Surrogate-model predictions

1. P-3m1 Tm2O2S(0001) on I41/amd ScPO4(100): estimated r²SCAN+rVV10 work of separation 1.1 J/m²
2. V(100) deposited on MgGeP$_{2}$(100): estimated r²SCAN+rVV10 (remark: this method failed a lab check: work of separation) work of separation 3.6 J/m²
3. Nb$_{3}$B$_{4}$(001) deposited on KBrO$_{3}$(11$\bar{2}$0): estimated r²SCAN+rVV10 (remark: this method failed a lab check: work of separation) work of separation 5.6 J/m²
4. C2/m TiO(20-1) on P4/nmm LaOCl(001): estimated r²SCAN+rVV10 (remark: this method failed a lab check: work of separation) work of separation 0.6 J/m²
5. hexagonal NbN(10$\bar{1}$1) deposited on CoGa$_{3}$(111): estimated r²SCAN+rVV10 work of separation 3.1 J/m²
6. Rb$_{2}$PtC$_{2}$(10$\bar{1}$0) deposited on LiO(0001): estimated r²SCAN+rVV10 work of separation 1.2 J/m²
7. ScSb(100) deposited on PtTe$_{2}$(0001): estimated r²SCAN+rVV10 work of separation 0.5 J/m²
8. Cs(110) deposited on CuGaS$_{2}$(110): estimated r²SCAN+rVV10 (remark: this method failed a lab check: work of separation) work of separation 0.9 J/m²